# ML estimates for materials that may not exist (not calculations)

Crystal  Symmetry  System  Method  Remark  Result
C$_3$H$_6$N$_8$Na$_2$O$_4$ (100) surface  P-1  -  an ML model of the study of adsorption in HSE06+D4 (starting from r2SCAN's structures)  -  adsorption energy of F by HSE06+D4 1.25 eV
Ba$_2$PrGaSe$_5$  Cmc2$_1$  -  ML-HSE  4f levels left out  predicted band gap 1.77 eV
junction between InP and InGaP (In content 43.75%), (001) orientation, at the in-plane lattice constant of In$_{0.375}$Al$_{0.625}$As  -  -  ML-HSE06 + spin-orbit coupling  this method failed a lab check  electron barrier from the first layer into the second 0.24 eV
LaCeOs$_2$P$_2$O$_2$ (110) surface  P4mm  -  ML-r²SCAN  -  surface energy 1.41 J/m²
junction between AlGaN (Al content 56.25%) and InAlN (In content 25%), (0001) orientation, at the in-plane lattice constant of GaN  -  -  ML-HSE06 + spin-orbit coupling  this method failed a lab check  hole barrier from the first layer into the second -0.18 eV
Ca2B2O5  P21/c  -  ML-r²SCAN  without LO-TO splitting  highest zone-center phonon 1457 cm⁻¹
MgCd$_2$As$_2$  Ibca  $\mathrm{Cd_{i}}$ diffusion, ion charge: 3, path: the easiest  ML-HSE06 on a learned potential's paths  -  migration barrier 0.41 eV
amorphous SiO2/HfO2 with an oxide layer of 75% Sm and 25% B  -  -  ML-r²SCAN  a learned potential made the glass; this method failed a lab check; the HfO2 is largely crystalline  threshold shift -0.404 V
Si/Si0.96875Ge0.03125 on Si0.75Ge0.25(001)  -  -  ML-HSE06 + spin-orbit coupling  this method failed a lab check  hole barrier from the first layer into the second -0.02 eV
CsZr$_8$Se$_9$ (10-13) surface  P-6m2  -  ML-r²SCAN  -  adsorption energy of OH by r2SCAN -2.52 eV
Pa2P2TeO8(PO4)2(P2O7)  R-3  -  ML-r2SCAN+rVV10  -  bulk modulus 40.9 GPa
Ba$_2$Cu$_2$O$_5$  Pna2$_1$  -  ML-r2SCAN+U  -  formation energy -1.75 eV per atom
SrMg$_2$N$_2$(0001) deposited on SrTiO$_3$(110), lattice match 2  -  -  ML-r2SCAN+rVV10 with HSE06 band edges  -  valence offset (film less substrate) 2.57 eV
K$_3$NaTe$_4$RhSe$_3$  Pmma  -  ML-r2SCAN+D4  -  predicted band gap 0.00 eV
ScCr$_2$Pd$_9$ (20-1) surface  Cm  -  ML-r²SCAN  -  work function 4.54 eV
Sr$_2$Nb$_3$As$_4$ (101) surface  Pnma  -  ML-r²SCAN  -  surface energy 0.91 J/m²
Ca$_3$CI$_2$  Fddd  neutral I vacancy, in the iodine-rich limit  ML-r2SCAN+rVV10  -  formation energy 3.48 eV
BaZnP$_2$O$_7$ (barium zinc diphosphate)  P-1  Ba vacancy  ML-HSE  further charges may be stable  transition level above valence band (+1/0) 0.29 eV
Y$_4$Al$_2$InC$_2$N  P4/nmm  -  ML-r²SCAN  -  plasma frequency 3.09 eV
SiCu  Pm-3m  (211) surface  ML-r²SCAN  -  work function 4.64 eV
Rb2CdO2  Pbcn  (110) surface  ML-r²SCAN  -  ionization energy 2.58 eV
C$_6$H$_4$BF$_3$O$_2$ (trifluorophenylboronic acid)  P-1  -  ML-r2SCAN+rVV10  -  formation energy -0.94 eV per atom
MgSnAs$_2$  I-42d  O atom occupying an As lattice site  ML-r2SCAN+rVV10 with HSE06 band edges  further charges may be stable  transition level above valence band (+1/0) 0.36 eV
ScNiSi on 4H-SiC(0001)  -  -  ML-r2SCAN with HSE06 band edges  this method failed a lab check  electron barrier 1.29 eV
Mg2Nb3CrNi2O12  I-42m  -  ML-r2SCAN+U  -  formation energy -2.51 eV per atom
β-Al0.75Ga1.25O3/β-Al1.5Ga0.5O3 on β-Al0.25Ga1.75O3(010)  -  -  an ML model of a dielectric-dependent hybrid + spin-orbit coupling  this method failed a lab check  electron barrier from the first layer into the second 0.71 eV
Ti$_3$Al(0001) deposited on CaSe(100)  -  -  ML-r2SCAN+rVV10 with HSE06 band edges  this method failed a lab check  electron barrier 0.25 eV
crystalline Mo$_3$Rh/a-ZrO$_2$ interface  -  -  ML-r²SCAN  a learned potential made the glass  unrelaxed work of separation 2.86 J/m²
KNa$_2$AgO$_2$  Pnnm  -  ML-HSE  -  predicted band gap 3.17 eV
ScNi2 on AlGaAs2(001)  -  -  ML-r²SCAN  -  interface energy 0.23 J/m²
1L ZrSe$_2$/Pt$_3$Sn(111) interface  -  -  ML-r2SCAN+rVV10 with HSE06 band edges  this method failed a lab check  electron barrier 0.33 eV
a-Ge$_{0.18}$Si$_{0.12}$As$_{0.42}$Te$_{0.18}$Se$_{0.1}$  -  -  ML-HSE  a learned potential made the glass  predicted gap without tail states 1.59 eV